# Output of a DFT surrogate for materials that may not exist

- amorphous Ti52Zr33Ni15: ML-r2SCAN (remark: a learned potential made the glass) volumetric mass density 5.9 g cm⁻³
- a-Sn56Mo44: ML-r2SCAN (remark: a learned potential made the glass) volumetric mass density 8.3 g cm⁻³
- non-crystalline Si48Se21S18Zn13: ML-r2SCAN+rVV10 (remark: a learned potential made the glass) volumetric mass density 3.2 g cm⁻³
- non-crystalline In46Te42Ag12: ML-r2SCAN+rVV10 (remark: a learned potential made the glass) volumetric mass density 6.4 g cm⁻³
- non-crystalline Te52S40Al8: ML-r2SCAN+rVV10 (remark: a learned potential made the glass) volumetric mass density 4.4 g cm⁻³
- amorphous Hf61Si26Sc13 oxide: ML-r2SCAN+rVV10 (remark: a learned potential made the glass) volumetric mass density 6.9 g cm⁻³
- Si-Zr-Nb-O-N glass (cation ratio Si:Zr:Nb = 46:29:25, N/(N+O) = 0.05): ML-r2SCAN+rVV10 (remark: a learned potential made the glass) volumetric mass density 3.7 g cm⁻³
- non-crystalline In2O3-Ga2O3-SiO2-ZnO (14 mol% SiO2, 10.5 mol% ZnO and 8.8 mol% Ga2O3, balance In2O3): ML-r2SCAN+rVV10 (remark: a learned potential made the glass) volumetric mass density 6.3 g cm⁻³